At the ML-r2SCAN meta-GGA level, Rh$_{2}$Si in contact with GaSb(001) shows a specific interfacial energy of 0.77 J/m².

At the ML-r2SCAN meta-GGA level, NiGe on β-Ga2O3(010) shows a specific interfacial energy of 1.74 J/m².

According to ML-r2SCAN meta-GGA, Re3B on InGaAs2(110) has a specific interfacial energy of 1.79 J/m².

According to ML-r2SCAN meta-GGA, Cr$_{3}$Ga in contact with Si(001) has a specific interfacial energy of 1.35 J/m².

According to ML-r2SCAN meta-GGA, Y2In on Si(111) has a specific interfacial energy of -0.30 J/m².

According to ML-r2SCAN meta-GGA, Ta$_{5}$Sb$_{4}$ in contact with 6H-SiC(0001) has a specific interfacial energy of 1.88 J/m².

According to ML-r2SCAN meta-GGA, Rh2Sn on ZnO(0001) has a specific interfacial energy of 1.23 J/m².

According to ML-r2SCAN meta-GGA, Sc2Pt on Ga2AsP(110) has a specific interfacial energy of -0.41 J/m².

According to ML-r2SCAN meta-GGA, Ta$_{5}$Si$_{3}$ in contact with AlN(000$\bar{1}$) has a specific interfacial energy of 2.82 J/m².

At the ML-r2SCAN meta-GGA level, ScPd$_{3}$ in contact with α-Ga$_{2}$O$_{3}$(0001) shows a specific interfacial energy of -0.77 J/m².

At the ML-r2SCAN meta-GGA level, Hf$_{4}$CuSi$_{4}$ in contact with ZnS(001) shows a specific interfacial energy of 0.19 J/m².

At the ML-r2SCAN meta-GGA level, Rh$_{2}$Si in contact with AlAs(110) shows a specific interfacial energy of 0.87 J/m².